# Machine-learning estimates

[ML-r²SCAN] mercury phosphide (HgP4) in P41212: Tr(κL)/3 of the isotopically pure material at 300 K (BTE, r2SCAN functional) = 0.90 W m-1 K-1